Estimates for ideal, clean interfaces

formula; functional; remark; work of separation [J/m²]
P6422 TaSi2(10-11) on Cmce P(010); estimated r2SCAN+rVV10; this method failed a lab check: work of separation; 1.52
Bi₂Ir₂O₇ (111) [Fd-3m] deposited on CsICl₂ (01-12) [R-3m]; estimated r2SCAN+rVV10; this method failed a lab check: work of separation; 0.98
Zr (0001) [P6₃/mmc] deposited on CoPt (100) [P4/mmm]; estimated r2SCAN+rVV10; -; 5.47
PdSb₂ (110) [Pa-3] deposited on In₂Si₂O₇ (110) [C2/m]; estimated r2SCAN+rVV10; this method failed a lab check: work of separation; 0.86
Zr₅Te₄ (100) [I4/m] deposited on AgCuS (010) [Cmcm]; estimated r2SCAN+rVV10; this method failed a lab check: work of separation; 1.02
P6/mmm TaB2(0001) on Fm-3m LiCl(100); estimated r2SCAN+rVV10; this method failed a lab check: work of separation; 0.37
Zr (0001) bonded to WC-terminated W₂C (110); estimated r2SCAN+rVV10; this method has passed no lab check, and failed one on pairs that react; 5.21
NiGe (101) [Pnma] deposited on Rb₂P₃ (111) [Fmmm]; estimated r2SCAN+rVV10; this method failed a lab check: work of separation; 1.26
TaO₂ (100) [P4₂/mnm] deposited on ScAl₃N₄ (010) [Cm] [wurtzite (11-20)]; estimated r2SCAN+rVV10; this method failed a lab check: work of separation; 1.84
FeNi (001) [P4/mmm] deposited on SrGa₄ (112) [I4/mmm]; estimated r2SCAN+rVV10; -; 2.57
I4/mmm MoSi2(110) on P-3m1 La2O3(01-11); estimated r2SCAN+rVV10; this method failed a lab check: work of separation; 1.25
CoAl (110) bonded to TiAl-terminated Ti₃AlC (001); estimated r2SCAN+rVV10; this method has passed no lab check, and failed one on pairs that react; 3.46
Fe₄N (111) [Pm-3m] deposited on YAlO₃ (110) [Pnma]; estimated r2SCAN+rVV10; this method failed a lab check: work of separation; 1.83
CuZn(110) on ReO3(110) (rhenium trioxide structure); estimated r2SCAN+rVV10; this method has passed no lab check, and failed one on pairs that react; 1.09
Hf (0001) [P6₃/mmc] deposited on NiSi (001) [Pnma]; estimated r2SCAN+rVV10; -; 4.63
Sm (0001) [P6₃/mmc] deposited on Nb₃Au (111) [Pm-3n]; estimated r2SCAN+rVV10; -; 3.23